Estimated by a model fitted to DFT

Within surrogate HSE06, interstitial Mn next to interstitial O in bixbyite In2O3 is found to have a binding energy (positive if they attract) (between neutral defects) of 1.74 eV.
The nearest-neighbour pair of one Ti atom in place of a host Mg atom and the Lu_Mg substitutional defect in rock-salt MgO was studied in surrogate HSE06, where its neutral complex dissociation energy equals 0.46 eV.
Within ML-HSE06, a C atom occupying an Al site paired with a La atom occupying an Al site in rhombohedral LaAlO3 is found to have a binding energy of the complex formed via C_Al(-1) + La_Al(0) → C_Al–La_Al(-1) of 0.67 eV.
A Sb_Zn substitution beside a Mg_Zn substitution in InGaZnO4 [P2/m] (an ordered alloy) was studied in ML-predicted HSE06 (remark: shallow levels aren't counted), where its transition level above valence band (+3/+2) equals 2.04 eV.
The Si interstitial in charge state +2 in θ-Al2O3 was studied in estimated r2SCAN, where its activation energy for migration equals 0.86 eV.
Within ML-HSE06, the 1NN complex of Li substituting for Si with the N interstitial in α-quartz SiO2 [P3221] (remark: shallow levels aren't counted) is found to have a position of the +1/0 level above the VBM of 1.99 eV.
Substitutional copper on the aluminum sublattice paired with a F_i interstitial in zinc-blende AlAs [F-43m] was studied in ML-predicted HSE06, where its binding energy, neutral complex from neutral partners equals 1.18 eV.
One H atom in an interstitial position and one Na atom in an interstitial position side by side in monoclinic HfO2 was studied in ML-estimated HSE06, where its pair binding energy (H_i(-1) + Na_i(+1) → H_i–Na_i(0)) equals 0.54 eV.
Within estimated HSE06, interstitial Cr beside an extra, interstitial C atom in 4H-SiC is found to have a complex binding energy for total charge +2 of 1.69 eV.
The I_O-P_O pair in HfSiO4 [I41/amd] was studied in ML-estimated HSE06 (remark: shallow levels aren't counted), where its position of the +6/+4 level above the VBM equals 1.22 eV.
Substitutional C on the Ga sublattice next to an Y_Ga substitution in wurtzite GaN was studied in surrogate HSE06 (remark: shallow levels aren't counted), where its location of ε(+1/0) above the valence band edge equals 3.04 eV.
Within ML-HSE06, a complex of a beryllium atom occupying an aluminum site and tin at an aluminum site in w-AlN is found to have a pair binding energy (Be_Al(0) + Sn_Al(+1) → Be_Al–Sn_Al(+1)) of 0.14 eV.